Estimated by a model fitted to DFT

## ZrSiO4 in I41/amd, Al on Si's site next to interstitial Cu
ML-HSE06 results
remark: shallow levels aren't counted
charge transition level (+1/0) below the conduction band minimum: 3.74 eV

## wurtzite ZnO, nearest-neighbour pair of one Ta atom in place of a host Zn atom and In occupying one Zn site
estimated HSE06 results
binding energy associated with In_Zn(+1) + Ta_Zn(+3) → In_Zn–Ta_Zn(+4): -1.28 eV

## wurtzite GaN, Ag on Ga's site next to interstitial F
ML-estimated HSE06 results
remark: shallow levels aren't counted
charge transition level (-2/-3) below the conduction band minimum: 0.86 eV

## m-HfO2, interstitial Cu beside Cd in place of one Hf atom
ML-estimated HSE06 results
remark: shallow levels aren't counted
0/-1 thermodynamic level (from VBM): 3.05 eV

## rutile GeO2, complex of an extra C atom between lattice sites and the La-on-Ge substitution at nearest-neighbour separation
ML-estimated HSE06 results
remark: shallow levels aren't counted
E(+1/0) − E_VBM: 2.58 eV

## wurtzite AlN, P interstitial with charge +5
surrogate HSE06 results
migration barrier: 2.86 eV

## GaAs, Hf(i)(+1), zinc-blende
surrogate r2SCAN results
energy barrier for diffusion (excluding formation): 1.95 eV

## rock-salt MgO, fluorine replacing an oxygen atom paired with an extra, interstitial iron atom
surrogate HSE06 results
binding energy evaluated at the valence band's top: -1.4 eV

## diamond-cubic Ge in Fd-3m, As on Ge's site next to interstitial Li
ML-predicted HSE06 results
remark: shallow levels aren't counted
+2/0 ionization level above the VBM: 0.56 eV

## hafnon (HfSiO4), Hf_O substitutional defect and the W_Hf substitutional defect side by side
estimated HSE06 results
energy lowering upon pairing, Hf_O(+4) + W_Hf(+1) → Hf_O–W_Hf(+5): -0.07 eV

## zinc-blende AlAs in F-43m, V_As-V_As pair
ML-estimated HSE06 results
defect-pair binding energy for v_As(-1) + v_As(-1) → v_As–v_As(-2): 0.57 eV

## BN in F-43m, nearest-neighbour pair of a single Ni interstitial and Ca on the B sublattice
ML-HSE06 results
pair binding energy (Ca_B(-1) + Ni_i(0) → Ca_B–Ni_i(-1)): 0.86 eV

## 3C-SiC, Mg_i in the +2 charge state
ML-predicted HSE06 results
long-range migration barrier: 2.55 eV

## Hf0.5Zr0.5O2 in hafnia's polar orthorhombic form, with Hf and Zr in alternate (001) planes, complex of a Mg atom occupying a Hf site and an extra, interstitial Fe atom
ML-predicted HSE06 results
binding energy associated with Mg_Hf(-2) + Fe_i(+1) → Mg_Hf–Fe_i(-1): 0.93 eV

## monoclinic ZrO2, Zr substituting for O as a nearest neighbour of substitutional As on the Zr site
ML-estimated HSE06 results
binding energy (positive if they attract) (As_Zr(+1) + Zr_O(+6) → As_Zr–Zr_O(+7)): 0.12 eV

## antiferrodistortive SrTiO3, complex of a C atom occupying an O site and substitutional La on the Ti sublattice
ML-HSE06 results
Fermi-level-dependent binding energy at the host's own trapped hole's level: 0.25 eV